Machine-learning estimates, not calculations

ML-estimated r²SCAN+rVV10 run on NiAl(110) on LiCl(001) (rock salt structure) (remark: this method failed a lab check: a work of adhesion's change between two substrates) finished: W_sep = 0.27 J m-2
ML-estimated r²SCAN+rVV10 run on Sr3SiO(100) (Pnma) deposited on ZnSe(110) (F-43m) finished: W_sep = 1.25 J m-2
ML-estimated r²SCAN+rVV10 run on Bi2Ru2O7(110) (Fd-3m) deposited on ScNbO4(110) (P2/c) (remark: this method failed a lab check: work of separation) finished: W_sep = 2.29 J m-2
ML-estimated r²SCAN+rVV10 run on RuO2(100) (P42/mnm) deposited on HfSe3(001) (P21/m) (remark: this method failed a lab check: work of separation) finished: W_sep = 0.32 J m-2
ML-estimated r²SCAN+rVV10 run on LaCu2(10-11) (P6/mmm) deposited on NbRu(111) (P4/mmm) finished: W_sep = 3.45 J m-2
ML-estimated r²SCAN+rVV10 run on In(110) (I4/mmm) deposited on ZrW2(100) (Fd-3m) finished: W_sep = 3.37 J m-2
ML-estimated r²SCAN+rVV10 run on Ti2AlN(0001) (P63/mmc) deposited on Nb3Si(100) (P42/n) finished: W_sep = 4.2 J m-2
ML-estimated r²SCAN+rVV10 run on MoTe2(0001) (P63/mmc) deposited on SnF3(110) (Fm-3m) finished: W_sep = 0.16 J m-2